1. amorphous P0.46Si0.45Ge0.09O2.23: ML-r2SCAN with HSE06's shift (remark: a learned potential made the glass; this method failed a lab check) estimated Tauc gap 6.29 eV
2. monoclinic Tl4Th2CeNa2Te9 (C2/m, #12), T = 300 K: ML-r2SCAN+rVV10 isotope-pure lattice thermal conductivity (LTC) 0.62 W/mK